These calculated values have been blurred a little, so none is exact.

The approximate r²SCAN number for the grain boundary segregation free energy of Y in Co at 450 K is about -2.35 eV.
[approximate r²SCAN] The grain boundary segregation free energy for B in Cu at 500 K is about -1.30 eV.
Estimated grain boundary segregation free energy for Ca in Au at 900 K (approximate r²SCAN): about -0.3 eV.
The grain boundary segregation free energy obtained with approximate r²SCAN for the Tl impurity in Pt at T = 750 K is about -0.08 eV.
